MgIn2SnO6 (P1) by ML-r2SCAN+U (remark: without LO-TO splitting) => highest Γ-point phonon frequency 651 cm^-1
Ta6H (C2/c) by ML-r2SCAN (remark: without LO-TO splitting) => highest Γ-point phonon frequency 962 cm^-1
orthorhombic NiScO3 (Pnma) by ML-r2SCAN+U (remark: without LO-TO splitting) => highest Γ-point phonon frequency 625 cm^-1
orthorhombic SnAg2CaS4 (I222) by ML-r2SCANh (remark: without LO-TO splitting) => highest Γ-point phonon frequency 355 cm^-1
BaSrCa2F8 (I4/mmm) by ML-PBEsol (remark: without LO-TO splitting) => highest Γ-point phonon frequency 379 cm^-1
rhombohedral Fe2MgLi2O5 (R-3m) by ML-r2SCAN+U (remark: without LO-TO splitting) => highest Γ-point phonon frequency 637 cm^-1
triclinic V5BiO10 (P1) by ML-r2SCAN+U (remark: without LO-TO splitting) => highest Γ-point phonon frequency 717 cm^-1
tetragonal InPdZr6 (I4/mmm) by ML-r2SCAN (remark: without LO-TO splitting) => highest Γ-point phonon frequency 208 cm^-1